# Output of a DFT surrogate for materials that may not exist (not first-principles results)

CdAs₂(110) deposited on GdTaO₄(001) was studied in ML-r2SCAN+rVV10 with HSE06 band edges (remark: 4f levels left out), where its valence offset (film less substrate) equals 4.1 eV.
Within ML-r2SCAN with hybrid band edges, amorphous Nb₀.₉Sc₀.₁O₂.₄ on a 4H-SiC substrate (remark: a learned potential made the glass; this method failed a lab check) is found to have an electron barrier of -0.2 eV.
Within ML-r2SCAN, TiMnGa₂ [P4/mmm] is found to have an energy of formation of -0.4 eV/atom.
two-layer Hf₅P₂Te₄ was studied in ML-r2SCAN+rVV10 (remark: this method failed a lab check), where its work of separation equals 0.38 J/m².
The (011̄2) face of S₄O₉ [R3̄c] was studied in ML-r2SCAN+rVV10, where its ionization energy equals 8.2 eV.
Within ML-r2SCAN+U, Mn₃Ta₃V₂O₁₆ [P1] is found to have a hole mass of 6 m_e.
Within ML-r2SCAN, Na6NiH8 [Fm-3m] is found to have a mean electron mass of 0.6 m_e.
The (001) face of CoPd₂Te₆ [C2/m] was studied in ML-RPBE, where its adsorption energy of Cl by RPBE equals 0.2 eV.
Within ML-r2SCAN, Ag₆In₂Ga₃ [R3̄m] is found to have a plasma frequency of 6.9 eV.
Within ML-r2SCAN+rVV10 with HSE06 band edges, AgInO₂(011̄2) deposited on InP(110) is found to have a valence offset (film less substrate) of -0.8 eV.
LaSc₁₅In₃₂O₇₂ [P3] was studied in ML-HSE06, where its predicted band gap equals 4.0 eV.
amorphous In–Ga–Zn–O (23.7 at.% In, 12.7 at.% Ga, 4.5 at.% Zn and 59.1 at.% O) was studied in ML-r2SCAN+rVV10 (remark: a learned potential made the glass), where its Young's modulus equals 108 GPa.